Tl2GaCrO6 (Imm2); ML-HSE06; estimated bandgap energy 0.85 eV
La2Mg2S4Se (P-3m1); ML-r2SCAN and r2SCAN+rVV10; static relative permittivity 15.5
GeIn2LuP2S10Tl (P21); ML-r2SCAN; elastic shear modulus 13.6 GPa
non-crystalline Se-In (29 at.% In, balance Se); ML-r2SCAN+rVV10 (remark: a learned potential made the glass); energy of formation ΔEf -0.39 eV per atom